Machine-learning estimates, not calculations

Within estimated r²SCAN+rVV10, tetragonal Co2B(211) on top of cubic YbHg(100) is found to have an ideal work of separation of 3.2 J m⁻².
face-centered cubic Al(100) on top of cubic ZnSe2(100) was studied in estimated r²SCAN+rVV10 (remark: this method failed a lab check: work of separation), where its ideal work of separation equals 1.7 J m⁻².
Within estimated r²SCAN+rVV10, fcc Cu(100) on top of rhombohedral SrSn2As2(0001) is found to have an ideal work of separation of 1.3 J m⁻².
orthorhombic Ti3B4(001) on top of α-Ga(111) was studied in estimated r²SCAN+rVV10, where its ideal work of separation equals 3 J m⁻².
orthorhombic CoB(001) on top of cubic BaZrO3(100) was studied in estimated r²SCAN+rVV10 (remark: this method failed a lab check: work of separation), where its ideal work of separation equals 1.7 J m⁻².
Within estimated r²SCAN+rVV10, TiSi2(001) [Fddd] on top of hexagonal MoP(10-11) is found to have an ideal work of separation of 4 J m⁻².
Within estimated r²SCAN+rVV10, cubic LaSn3(110) on top of CsCl-type PrMg(110) is found to have an ideal work of separation of 1.9 J m⁻².
Within estimated r²SCAN+rVV10, cubic Ni3Ge(110) on top of cubic GaAs(110) (remark: this method failed a lab check: work of separation) is found to have an ideal work of separation of 2.8 J m⁻².